NaSrAs3O9·3H2O (space group P-1) was studied in ML-r²SCAN, where its enthalpy of formation equals -1.51 eV per atom.